- Ba₃Au₃Bi₈ (Immm, No. 71): ML-DFT-r2SCAN maximum plasma frequency 3.98 eV
- V₄Mn₃Ir (Pmmm, No. 47): ML-DFT-r2SCAN maximum plasma frequency 4.77 eV
- UPtGe (Imm2, No. 44): ML-DFT-r2SCAN maximum plasma frequency 1.25 eV
- Ca4Ga4Al (P42/n): ML-DFT-r2SCAN maximum plasma frequency 3.36 eV